Estimates for ideal, clean interfaces

Task: estimate the ML-r2SCAN+rVV10 result for P63/mmc Co(0001) deposited on I4/mmm NbGa3(101).
Answer: work of separation 3.38 J/m²

Task: estimate the ML-r2SCAN+rVV10 result for I4/mmm Sr2ZnN2(001) on Pnma MoO3(100).
Answer: work of separation 1.12 J/m²

Task: estimate the ML-r2SCAN+rVV10 result for I4/m Nb5Te4(100) deposited on Fm-3m AcH2(111).
Answer: work of separation 0.6 J/m²

Q: What does ML-r2SCAN+rVV10 give for Fm-3m Pt(100) on Fd-3m YIr2(110)?
A: The work of separation is 4.44 J/m².